# Learned estimates of DFT results for materials that may not exist

We ran ML-r2SCAN meta-GGA on Ag/Si site exchange in Ag$_6$Si in R$\bar{3}$m (charge: 0) and found that its E$_f$ (close antisite pair) is 0.01 eV.

When Mo/Ba site exchange in Ba$_2$Mo$_3$W$_3$O$_{20}$ in P2$_1$/c (charge: 0) is calculated with ML-r2SCAN meta-GGA, the E$_f$ (close antisite pair) is 6.02 eV.

We ran ML-r2SCAN meta-GGA on Cd/Ta site exchange in CdTa$_4$O$_{11}$ in P6$_3$22 (charge: 0) and found that its E$_f$ (close antisite pair) is 2.27 eV.

When Ge and Si on each other's sites in GeSi7 in Pmma (charge: 0) is calculated with ML-r2SCAN meta-GGA, the E$_f$ (close antisite pair) is -0.07 eV.

We ran ML-r2SCAN meta-GGA on Al and Hf on each other's sites in AlHf3N2 in P63/mmc (charge: 0) and found that its E$_f$ (close antisite pair) is 2.66 eV.

We ran ML-r²SCAN+U+rVV10 on Ta/V site exchange in VTaO$_5$ in P4/n (charge: 0) and found that its E$_f$ (close antisite pair) is 1.09 eV.

We ran ML-r2SCAN meta-GGA on Pt/Ge site exchange in platinum monogermanide in P6$_3$/mmc (charge: 0) and found that its E$_f$ (close antisite pair) is 2.14 eV.

We ran ML-r2SCAN meta-GGA on Al and Ti on each other's sites in Ti3Ni3Al4 in I-43d (charge: 0) and found that its E$_f$ (close antisite pair) is 1.15 eV.

We ran ML-r2SCAN meta-GGA on Ru/Ge site exchange in ScRu$_6$Ge$_4$ in R$\bar{3}$m (charge: 0) and found that its E$_f$ (close antisite pair) is 1.30 eV.

When Co/Bi site exchange in Co$_{11}$Bi$_6$O$_3$ in I4/mcm (charge: 0) is calculated with ML-r2SCAN meta-GGA, the E$_f$ (close antisite pair) is 1.95 eV.

We ran ML-r2SCAN meta-GGA on Rh/Te site exchange in Rh$_2$RuTe$_6$ in Cm (charge: 0) and found that its E$_f$ (close antisite pair) is 3.19 eV.

We ran ML-r²SCAN+rVV10 on Cu and Hf on each other's sites in CuHfO3 in Pmma (charge: 0) and found that its E$_f$ (close antisite pair) is 1.94 eV.

We ran ML-r2SCAN meta-GGA on Al and Gd on each other's sites in Gd3Al5O12 in Ia-3d (charge: 0) and found that its E$_f$ (close antisite pair) is 3.65 eV.

When Sr and Bi on each other's sites in Sr2BiFeSe5 in Pnma (charge: 0) is calculated with ML-r²SCAN+rVV10, the E$_f$ (close antisite pair) is 0.92 eV.

When Ca/Pt site exchange in CaPt$_5$ in P6/mmm (charge: 0) is calculated with ML-r2SCAN meta-GGA, the E$_f$ (close antisite pair) is 3.52 eV.

When Al/Mg site exchange in YMgAl in P$\bar{6}$2m (charge: 0) is calculated with ML-r2SCAN meta-GGA, the E$_f$ (close antisite pair) is 0.76 eV.